Surrogate-model predictions

| Compound | Theory | Remark | Interfacial work of separation [J m-2] |
|---|---|---|---|
| monoclinic Ni3Sn4 (001)/cubic SrMg (110) interface | estimated r2SCAN+rVV10 | - | 1.8 |
| monoclinic Nb2Se3 (10-1)/tetragonal Pt2Si (101) interface | estimated r2SCAN+rVV10 | - | 1.01 |
| tetragonal Pt2Si (100)/hexagonal CaP (10-10) interface | estimated r2SCAN+rVV10 | this method failed a lab check: work of separation | 2.33 |
| C (111) (diamond type)/NiAl (110) interface | estimated r2SCAN+rVV10 | this method failed its lab check | 1.17 |